According to ML-r2SCAN shifted to the HSE06 gap, CaRhTeO6 [P-31c] has a n$_∞$ of 2.3.